* AlP0.125As0.875/GaAs grown on In0.25Ga0.75As(001): ML-HSE06 + spin-orbit coupling predicted band gap Eg of the first layer 1.80 eV
* Cd0.6875Zn0.3125Se/In0.1875Al0.8125As0.75Sb0.25 grown on InP(001): ML-HSE06 + spin-orbit coupling predicted band gap Eg of the first layer 1.53 eV
* In0.25Al0.125Ga0.625As/In0.375Al0.1875Ga0.4375As0.5P0.5 grown on GaAs(001): ML-HSE06 + spin-orbit coupling predicted band gap Eg of the first layer 1.16 eV
* AlAs0.0625Sb0.9375/MgSe0.6875Te0.3125 on InAs0.75P0.25(110): ML-HSE06 + spin-orbit coupling predicted band gap Eg of the first layer 1.32 eV
* Al0.5625Ga0.4375P/GaAs on Al0.9375Ga0.0625As0.3125P0.6875(001): ML-HSE06 + spin-orbit coupling predicted band gap Eg of the first layer 2.07 eV
* In0.1875Ga0.8125As0.625P0.125Sb0.25/AlAs grown on In0.5Al0.5As(001): ML-HSE06 + spin-orbit coupling predicted band gap Eg of the first layer 0.66 eV
* CdSe/GaSb0.75P0.25 grown on InAs(110): ML-HSE06 + spin-orbit coupling predicted band gap Eg of the first layer 1.38 eV
* Ga0.8125Al0.1875N/In0.1875Al0.625Ga0.1875N grown on GaN(10−10): ML-HSE06 + spin-orbit coupling predicted band gap Eg of the first layer 3.49 eV
* Ga0.0625In0.9375As/GaSb0.8125As0.1875 grown on CdS0.625Te0.375(110): ML-HSE06 + spin-orbit coupling predicted band gap Eg of the first layer 0.239 eV
* In0.6875Ga0.3125As0.625Sb0.375/In0.6875Al0.3125As0.1875Sb0.8125 grown on GaSb(001): ML-HSE06 + spin-orbit coupling predicted band gap Eg of the first layer 0.145 eV
* In0.3125Al0.125Ga0.5625P0.6875Sb0.3125/Ge on Si0.5Ge0.5(001): ML-HSE06 + spin-orbit coupling predicted band gap Eg of the first layer 1.16 eV
* InAs/In0.625Ga0.375P on GaAs(001): ML-HSE06 + spin-orbit coupling predicted band gap Eg of the first layer 0.342 eV